# Learned estimates of DFT results for possibly hypothetical materials

We ran ML-r2SCAN with HSE06 band edges on substitutional chlorine on the oxygen site ($\mathrm{Cl_{O}}$) in magnesium orthovanadate (Mg$_{3}$V$_{2}$O$_{8}$) (space group R$\bar{3}$m, no. 166) (in the growth that favours it most) (remark: further charges may be stable) and found that its ΔH$_{f}$ (E$_{F}$ = E$_{VBM}$ + E$_{g}$/2) is 1.34 eV.